ML-HSE06 gives amorphous 32.4Sc$_{2}$O$_{3}$·59.2SiO$_{2}$·8.5Ta$_{2}$O$_{5}$ (remark: a learned potential made the glass) an estimated energy gap including band tails of 5.34 eV.
ML-r2SCAN predicts that amorphous 81GeO$_{2}$·19Y$_{2}$O$_{3}$ (remark: a learned potential made the glass) has an estimated energy gap including band tails of 3.77 eV.
ML-HSE06 predicts that amorphous S-Ge-As (25 at.% Ge and 11 at.% As, balance S) (remark: a learned potential made the glass) has an estimated gap without tail states of 2.98 eV.
ML-HSE06 gives amorphous Si-Ta-Y-O (cation ratio Si:Ta:Y = 83:13:4) (remark: a learned potential made the glass) an estimated energy gap including band tails of 5.51 eV.
ML-r2SCAN gives amorphous As71Al29 oxide (remark: a learned potential made the glass) an estimated energy gap including band tails of 3.49 eV.
ML-r2SCAN gives amorphous Si44Sc43Zr13 oxide (remark: a learned potential made the glass) an estimated energy gap including band tails of 4.19 eV.
ML-HSE06 gives amorphous S-Si (13 at.% Si, balance S) (remark: a learned potential made the glass) an estimated gap without tail states of 3.43 eV.
ML-HSE06 predicts that amorphous Y$_{22.3}$Si$_{12}$La$_{5.6}$O$_{48.7}$N$_{11.4}$ (remark: a learned potential made the glass) has an estimated energy gap including band tails of 4.23 eV.
ML-r2SCAN+D3 predicts that amorphous Ge27As23S50 (remark: a learned potential made the glass) has an estimated gap without tail states of 1.84 eV.
ML-HSE06 gives amorphous Si$_{34.6}$Mg$_{3.4}$O$_{40.9}$N$_{21.1}$ (remark: a learned potential made the glass) an estimated energy gap including band tails of 4.58 eV.
ML-HSE06 gives amorphous aluminum silicon strontium oxide (Al$_{0.42}$Si$_{0.31}$Sr$_{0.27}$O$_{1.52}$) (remark: a learned potential made the glass) an estimated energy gap including band tails of 5.29 eV.
ML-HSE06 gives amorphous Se-Sb-Si (22 at.% Sb and 7 at.% Si, balance Se) (remark: a learned potential made the glass) an estimated gap without tail states of 1.72 eV.
ML-HSE06 predicts that amorphous Si92Be8 oxynitride with 17% N (remark: a learned potential made the glass) has an estimated energy gap including band tails of 5.02 eV.
ML-r2SCAN gives amorphous Si$_{32.8}$Y$_{4.2}$Sc$_{1.1}$O$_{38.4}$N$_{23.5}$ (remark: a learned potential made the glass) an estimated energy gap including band tails of 3.40 eV.
ML-HSE06 predicts that amorphous S-Sb-Te (25 at.% Sb and 18 at.% Te, balance S) (remark: a learned potential made the glass) has an estimated gap without tail states of 1.56 eV.
ML-r2SCAN gives amorphous Si56Be31Ta13 oxynitride with 21% N (remark: a learned potential made the glass) an estimated energy gap including band tails of 2.86 eV.